Neural-network predictions for possibly hypothetical materials (not calculations)

The (001) surface of NaTi2SbO6 in P4mm (from the bulk band edges) was studied in ML-DFT-HSE06, where its ionization energy equals 5.43 eV.